Estimated by a model fitted to DFT

3C-SiC, nearest-neighbor Al$_\text{Si}$–Sn$_\text{Si}$ pair / estimated HSE06 / pair binding energy (positive if bound) for Fermi level at the conduction band minimum -0.05 eV
HfO$_2$ in Pca2$_1$, nearest-neighbor Nb$_\text{Hf}$–Ti$_\text{Hf}$ pair / surrogate HSE06 / pair binding energy (positive if bound) for Nb$_\text{Hf}^{0}$ + Ti$_\text{Hf}^{-1}$ ⇌ (Nb$_\text{Hf}$-Ti$_\text{Hf}$)$^{-1}$ 0.14 eV